{"formula": "a-Se0.47S0.36Ge0.17", "xc": "ML-r²SCAN+D3", "remark": "a learned potential made the glass", "formation energy per atom [eV atom⁻¹]": -0.07}
{"formula": "Ca8CsCu8EuF38Mg", "sg": "Cmmm, no. 65", "xc": "ML-GGA-PBEsol", "modulus of elasticity in shear [GPa]": 30.2}